Compound	Theory	Remark	Result
AlAs/Hg$_{0.375}$Zn$_{0.4375}$Cd$_{0.1875}$S interface, (001) orientation, at the in-plane lattice constant of GaP$_{0.5}$Sb$_{0.5}$	ML-HSE06+SOC	this method failed a lab check	conduction-band offset (Hg$_{0.375}$Zn$_{0.4375}$Cd$_{0.1875}$S minus AlAs) -0.89 eV
AlAs0.8125P0.1875/GaAs0.3125P0.4375Sb0.25 on GaAs(001)	ML-HSE06+SOC	this method failed a lab check	conduction-band offset (GaAs$_{0.3125}$P$_{0.4375}$Sb$_{0.25}$ minus AlAs$_{0.8125}$P$_{0.1875}$) 0.30 eV
InP/InGaAs (In content 75%) interface, (110) orientation, at the in-plane lattice constant of InAs$_{0.3125}$P$_{0.6875}$	ML-HSE06+SOC	this method failed a lab check	conduction-band offset (In$_{0.75}$Ga$_{0.25}$As minus InP) -0.35 eV
In$_{0.1875}$Ga$_{0.8125}$As$_{0.4375}$Sb$_{0.5625}$/InAs interface, (110) orientation, at the in-plane lattice constant of ZnSe$_{0.5625}$Te$_{0.4375}$	ML-HSE06+SOC	this method failed a lab check	conduction-band offset (InAs minus In$_{0.1875}$Ga$_{0.8125}$As$_{0.4375}$Sb$_{0.5625}$) -0.57 eV